ZnRhRuY2(105) (Imm2) by ML-DFT-r2SCAN -> CH3 adsorption energy (r2SCAN) 0.06 eV
Be2MnNb(001) (C2) by an ML model of the study of adsorption in HSE06 (starting from r2SCAN+rVV10's structures) -> HSE06-calculated hydrogen adsorption energy ΔE_H -1.04 eV
ScTaO4 (C2/m), (100) surface by ML-DFT-r2SCAN -> r2SCAN-calculated hydrogen adsorption energy ΔE_H 1.26 eV
GaNiSc4(211) (P4/mcc) by ML-BEEF-vdW, on RPBE's structures -> S adsorption energy (BEEF-vdW) -3.69 eV
Zn6Sc2Mg7Ba(001) (Pmmn) by ML-RPBE -> E_ads of CO (RPBE) -0.88 eV
Ga6Cu5(011) (Immm) by ML-BEEF-vdW, on RPBE's structures -> H adsorption energy (BEEF-vdW) 0.16 eV
NiBaCa(0001) (R-3m) by ML-RPBE -> E_ads of H2O (RPBE) -0.45 eV
Ni2BaAs2(103) (I4/mmm) by ML-BEEF-vdW, on RPBE's structures -> S adsorption energy (BEEF-vdW) -1.01 eV
TiAl2BaO6(001) (C2/c) by an ML model of the study of adsorption in HSE06+D4 (starting from r2SCAN's structures) -> HSE06+D4 adsorption energy of sulfur 1.12 eV
LiLa3GeSe7(10-10) (P6_3) by ML-RPBE -> E_ads(H) from RPBE 0.64 eV
LiTcB4 (Cmmm), (131) surface by an ML model of the study of adsorption in HSE06 (starting from r2SCAN's structures) -> HSE06-calculated hydrogen adsorption energy ΔE_H -1.16 eV
Au2Pt(001) (I4/mmm) by an ML model of the study of adsorption in HSE06+D4 (starting from r2SCAN's structures) -> HSE06+D4 adsorption energy of fluorine 1.10 eV
Fe4OAl2(01-15) (R-3m) by ML-BEEF-vdW, on RPBE's structures -> S adsorption energy (BEEF-vdW) -2.04 eV
IrSn8Ni3Zr24(30-2) (P2_1/c) by ML-DFT-r2SCAN -> NH3 adsorption energy (r2SCAN) -1.41 eV
HoPt2Ge3 (C2/m), (11-3) surface by an ML model of the study of adsorption in HSE06+D4 (starting from r2SCAN's structures) -> energy of adsorption of OH from the D4-corrected HSE06 hybrid functional -1.10 eV
Ru3Si7 (Im-3m), (110) surface by an ML model of the study of adsorption in HSE06 (starting from r2SCAN's structures) -> HSE06-calculated oxygen adsorption energy ΔE_O -0.92 eV